Estimated by a model fitted to DFT

| Formula | Theory | Remark | Work of separation (WoS) [J/m^2] |
|---|---|---|---|
| cubic ScAl₃(111) on a hexagonal NbN(101̄0) substrate | surrogate r²SCAN+rVV10 | - | 2.36 |
| P63/mmc AuSn(0001) on F-43m GaP(111)B | surrogate r²SCAN+rVV10 | this method failed a lab check: work of separation | 2.05 |
| tetragonal Ti₅Si₄(001) on a cubic BP(100) substrate | surrogate r²SCAN+rVV10 | this method failed a lab check: work of separation | 4.19 |
| Cmcm CaPtO3(011) on Fddd RuAl2(001) | surrogate r²SCAN+rVV10 | - | 2.77 |
| cubic Sc₃InN(111) on an orthorhombic Cu₃Sn(001) substrate | surrogate r²SCAN+rVV10 | - | 2.57 |
| P63/mmc Ti3Al(0001) on Pm-3m BaNbO3(100) | surrogate r²SCAN+rVV10 | - | 2.74 |
| P-62m Pt2Ge(10-10) on Fm-3m Rh(110) | surrogate r²SCAN+rVV10 | - | 4.08 |
| β-Mo₂N(100) on an orthorhombic ThSe₂(001) substrate | surrogate r²SCAN+rVV10 | this method failed a lab check: work of separation | 1.93 |
| monoclinic Ta₂Te₃(201̄) on a tetragonal Zr₂Ni(101) substrate | surrogate r²SCAN+rVV10 | - | 1.6 |
| P21/m Ir4Si5(001) on P-6m2 TaN(10-11) | surrogate r²SCAN+rVV10 | - | 3.76 |
| hexagonal WC(101̄1) on a tetragonal Pt₃Ge(112) substrate | surrogate r²SCAN+rVV10 | - | 4.22 |
| monoclinic Cu₂SiSe₃(010) on a tetragonal CuAlS₂(110) substrate | surrogate r²SCAN+rVV10 | - | 0.99 |
| L12 NbRh₃(100) on a cubic TaIr₃(111) substrate | surrogate r²SCAN+rVV10 | - | 5.44 |
| Im-3m K(100) on P21/m HfSe3(001) | surrogate r²SCAN+rVV10 | this method failed a lab check: work of separation | 1.24 |
| monoclinic NbSb₂(101̄) on a tetragonal MoO₂(001) substrate | surrogate r²SCAN+rVV10 | - | 1.07 |
| AlB2-type ThNi₂(0001) on a β-W(100) substrate | surrogate r²SCAN+rVV10 | - | 5.26 |